ML estimates for real and hypothetical materials.

| compound | symmetry | theory | remark | highest Γ-point phonon frequency [cm^-1] |
|---|---|---|---|---|
| K$_6$Hf$_3$Be$_{15}$As$_{16}$ | R$\bar{3}$m | ML-r²SCAN | without LO-TO splitting | 579 |
| Si$_3$(C$_2$O$_4$)(SeO$_3$)$_2$ | C2/m | ML-r2SCAN+U | without LO-TO splitting | 1663 |
| LiH | Cmcm | ML-r²SCAN | without LO-TO splitting | 1025 |
| NaLiWO$_4$ | P31c | ML-r²SCAN | without LO-TO splitting | 969 |
| Ba3Cd3(TeO6)(PO4)2 | P321 | ML-r²SCAN | without LO-TO splitting | 1044 |
| SbAsC2O2F14 | P-1 | ML-r²SCAN | without LO-TO splitting | 1591 |
| CuHfTeO$_6$ | P$\bar{3}$1c | ML-r²SCAN | without LO-TO splitting | 689 |
| KScO2 | P63/mmc | ML-r2SCANh | without LO-TO splitting | 593 |
| Nd$_4$Ti$_4$Si$_2$Bi$_2$O$_{21}$ | P$\bar{3}$m1 | ML-r²SCAN | without LO-TO splitting | 983 |
| TiB$_2$S$_5$ | Amm2 | ML-r2SCANh | without LO-TO splitting | 923 |
| BaMgF4 | Cmc21 | ML-r²SCAN | without LO-TO splitting | 522 |
| Ca7Ge2NbN9 | P21/m | ML-r²SCAN | without LO-TO splitting | 807 |
| Cd3TeO6 | P21/c | ML-r²SCAN | without LO-TO splitting | 705 |
| Gd$_{12}$BiNb$_3$O$_{28}$ | C2/m | ML-r²SCAN | without LO-TO splitting | 764 |
| Ti2Ni2AlBi | I-42d | ML-r²SCAN | without LO-TO splitting | 344 |
| Ca$_2$NiCoZr$_4$O$_{12}$ | C2 | ML-r2SCAN+U | without LO-TO splitting | 669 |